# Predictions of a model fitted to DFT for possibly hypothetical materials

We ran ML-HSE06 on monoclinic Sr2SiP2 (0 0 1) in P2_1/c, #14 (from the bulk band edges) and found that its ionization energy is 3.63 eV. We ran ML-HSE06 on orthorhombic BeGaAsTe (1 1 0) in Pna2_1, #33 (from the bulk band edges) and found that its ionization energy is 5.35 eV. We ran ML-r2SCAN on orthorhombic Li5CuO3 (0 0 1) in Cccm, #66 (from the bulk band edges) and found that its ionization energy is 3.09 eV. When the (20-1) surface of Ca2Bi2O2S3 in C2/m (from the bulk band edges) is calculated with ML-r2SCAN, the ionization energy is 4.94 eV. When the (10-11) surface of RaSrCePtO6 in P-3m1 (from the bulk band edges) is calculated with ML-HSE06, the ionization energy is 4.94 eV. When triclinic Bi2RaF12 (0 0 1) in P-1, #2 (from the bulk band edges) is calculated with ML-HSE06, the ionization energy is 11.93 eV. We ran ML-r2SCAN on triclinic Na2Zn2Si4O11 (1 2 -2) in P-1, #2 (from the bulk band edges) and found that its ionization energy is 7.12 eV. We ran ML-HSE06 on the (001) surface of Sr2Pt(PO4)2 in C2/m (from the bulk band edges) and found that its ionization energy is 6.47 eV. When monoclinic Na2Cu2TeO6 (0 0 1) in C2/m, #12 (from the bulk band edges) is calculated with ML-r2SCAN, the ionization energy is 3.04 eV. When monoclinic Y2Au5Cl21 (1 1 1) in P2/c, #13 (from the bulk band edges) is calculated with ML-r2SCAN, the ionization energy is 7.80 eV. We ran ML-r²SCAN+U on trigonal AgMnFeO5 (11-20) in P3c1, #158 (from the bulk band edges) and found that its ionization energy is 6.57 eV. We ran ML-HSE06 on monoclinic Ca2P2Se6 (0 0 1) in C2/m, #12 (from the bulk band edges) and found that its ionization energy is 6.63 eV. When triclinic CrH16C8O2Br2 (0 0 1) in P-1, #2 (from the bulk band edges) is calculated with ML-r²SCAN+rVV10, the ionization energy is 3.12 eV. When monoclinic Ca3Ga2N4 (1 0 0) in P2_1/c, #14 (from the bulk band edges) is calculated with ML-r2SCAN, the ionization energy is 3.19 eV. When tetragonal CsLiCl2 (1 1 2) in P4/nmm, #129 (from the bulk band edges) is calculated with ML-r2SCAN, the ionization energy is 6.61 eV. We ran ML-HSE06 on the (100) surface of Cs2PdSe2 in Cmcm (from the bulk band edges) and found that its ionization energy is 3.65 eV. When orthorhombic Rb10Fe2Ir3O20 (0 1 0) in Pnma, #62 (from the bulk band edges) is calculated with ML-r2SCAN, the ionization energy is 3.61 eV. When the (010) surface of Y2Sc5CrFe5Cu5O23 in P-1 (from the bulk band edges) is calculated with ML-r²SCAN+U, the ionization energy is 4.96 eV. When the (11-24) surface of NaGaHfBr6 in P-31c (from the bulk band edges) is calculated with ML-HSE06, the ionization energy is 6.50 eV. When the (110) surface of Sn3As4 in P-43m (from the bulk band edges) is calculated with ML-HSE06, the ionization energy is 5.15 eV. We ran ML-HSE06 on trigonal BiIrF6 (10-10) in P-31c, #163 (from the bulk band edges) and found that its ionization energy is 7.10 eV. When cubic KBaPrWO6 (1 1 0) in F-43m, #216 (from the bulk band edges) is calculated with ML-HSE06 (remark: 4f levels left out), the ionization energy is 6.51 eV. When the (101) surface of AgNb3O8 in Ibam (from the bulk band edges) is calculated with ML-r2SCAN, the ionization energy is 7.01 eV. When monoclinic Li2BeGeO4 (1 0 -1) in Pc, #7 (from the bulk band edges) is calculated with ML-HSE06, the ionization energy is 8.11 eV. We ran ML-r2SCAN on triclinic Li4TeO5 (-1 2 1) in P-1, #2 (from the bulk band edges) and found that its ionization energy is 6.87 eV. When orthorhombic BaCaZnAs2 (1 0 0) in Cmc2_1, #36 (from the bulk band edges) is calculated with ML-r²SCAN+rVV10, the ionization energy is 3.67 eV. When monoclinic RbKAs2S4 (0 1 0) in C2, #5 (from the bulk band edges) is calculated with ML-HSE06, the ionization energy is 5.25 eV. When the (010) surface of CaCN2 in Pnma (from the bulk band edges) is calculated with ML-HSE06, the ionization energy is 5.38 eV. We ran ML-HSE06 on the (-111) surface of CaSe in P1 (from the bulk band edges) and found that its ionization energy is 5.21 eV. We ran ML-r2SCAN on the (010) surface of Mg2(SO4)S in P-1 (from the bulk band edges) and found that its ionization energy is 5.76 eV. We ran ML-HSE06 on monoclinic KTl3UO5 (1 0 0) in Cm, #8 (from the bulk band edges) and found that its ionization energy is 5.02 eV. When the (10-2) surface of Ba4ZnCuTe2O12 in P21/m (from the bulk band edges) is calculated with ML-r2SCAN, the ionization energy is 4.45 eV.